Surrogate-model predictions

| formula | theory | remark | result |
|---|---|---|---|
| Bi(0001) on Zr-ended ZrB2(0001) (aluminium diboride structure) | estimated r2SCAN+rVV10 | this method has passed no lab check, and failed one on pairs that react | separation work 1.74 J m⁻² |
| SiS2 (010) deposited on AlP (110) | estimated r2SCAN+rVV10 | - | ideal work of separation (W_sep) 0.19 J m⁻² |